Caption: Se₀.₀₆Ga₀.₂₆Sb₁.₇₄ unit cell. ML-estimated energy gap: 0.40 electron volts.

Caption: NaKMg₂O₃ unit cell. ML-estimated volume per atom: 13.6 Å³.